Pt(111) in contact with SrMoO3(110) (cubic perovskite structure) by ML-r²SCAN+rVV10 => interface distance d_int 1.99 angstrom
Sr-Sc-Rh compound SrSc2Rh in P4/mmm by ML-r2SCAN meta-GGA => electrical resistivity times electron mean free path (ρ·λ) for transport along the best axis 16.8 ×10⁻¹⁶ Ω m²
vanadium telluride (VTe) in P-3m1 by ML-r²SCAN+rVV10 => volume per atom 24.5 Å³ per atom
Sc-Cu-Al compound ScCuAl4 in P2_1 by ML-r2SCAN meta-GGA => D_calc 3.68 g/cm³